film of tetragonal TiAl(001) on tetragonal K2HgO2(001) by ML-r²SCAN+rVV10 (remark: this method failed a lab check) -> work of separation 3.30 J/m²
F-43m BeSe(110) on F-43m ZnS(100) by ML-r²SCAN+rVV10 with HSE06 band edges -> valence offset (film less substrate) 0.37 eV
ZnS0.125Te0.875/Hg0.125Zn0.875S0.4375Te0.5625 on InP(001) by ML-HSE06 + SOC (remark: this method failed a lab check) -> electron barrier from the first layer into the second -0.56 eV
Cr3Zr/amorphous HfO2 gate stack by ML-r2SCAN (remark: a learned potential made the glass) -> unrelaxed work of separation 3.32 J/m²
Al1 In1 Mo1 O4 (space group Pnnm) by ML-r2SCAN -> formation energy -2.27 eV/atom
amorphous 77SiO2·16ZrO2·7WO3 by ML-r2SCAN (remark: a learned potential made the glass) -> static dielectric constant 5.35
amorphous Ga15Sb5Te41Se39 by ML-r²SCAN+D3 (remark: a learned potential made the glass) -> formation energy -0.17 eV/atom
a-Si0.45Zr0.31Y0.24O1.536N0.229 by ML-r²SCAN+rVV10 (remark: a learned potential made the glass) -> formation energy -3.13 eV/atom
In0.1875Al0.1875Ga0.625As–In0.25Al0.4375Ga0.3125As0.5P0.5 heterointerface, (001) orientation, at the in-plane lattice constant of MgS by ML-HSE06 + SOC (remark: this method failed a lab check) -> hole barrier from the first layer into the second 0.41 eV
Hf2 Na6 O7 (space group P-1), V_{O} migration, ion charge: -2, path: the easiest by ML-r²SCAN on a learned potential's paths -> migration barrier 1.08 eV
Ta2WOs (space group Fm-3m) by ML-r²SCAN, from the Fermi surface -> mean plasma frequency 3.85 eV
Al(111)–1L TiS3 interface by ML-r²SCAN+rVV10 -> unrelaxed work of separation 1.41 J/m²
Ag1 In1 S5 Zn3 (space group P1), (010) slab, from the bulk band edges by ML-r²SCAN+rVV10 -> ionization energy 6.05 eV
Cu(111) on PbF2(110) (fluorite structure) by ML-r²SCAN+rVV10 with HSE06 band edges -> electron barrier 2.46 eV
Ba2LaTa3O11 (space group Immm), (001) surface by ML-RPBE -> adsorption energy of H by RPBE 1.25 eV
Cr1 Si1 Ti1 (space group P-62m), (11-20) slab by ML-r2SCAN -> surface energy 2.33 J/m2
MgBe3S4 (space group R3m) by ML-r2SCAN -> mean electron effective mass 0.50 m_e
Ag2 Hg1 Se1 Te3 Zr1 (space group Cm), Te monovacancy (VTe) by ML-HSE06 (remark: further charges may be stable) -> transition level above valence band (0/-1) 0.96 eV
film of tetragonal MoSi2(110) on cubic Fe(110) by ML-r²SCAN+rVV10 (remark: this method failed a lab check) -> work of separation 4.72 J/m²
Be1 Pd2 Ti1 (space group Fm-3m), (111) slab by ML-r²SCAN+rVV10 -> work function 4.60 eV
Ba1 Gd2 La2 O8 Pb1 (space group C2/m), (310) slab by ML-r2SCAN -> ionization energy 4.38 eV
Al1 O11 P2 Sc1 U1 (space group P-4m2), (001) slab, from the bulk band edges by ML-r2SCAN -> ionization energy 8.30 eV
As4 In6 S9 Sm4 (space group C2/m) by ML-r2SCAN -> shear modulus 28.3 GPa
Ag8 In7 S8 Te8 Y1 (space group P1) by ML-HSEsol -> estimated band gap 1.32 eV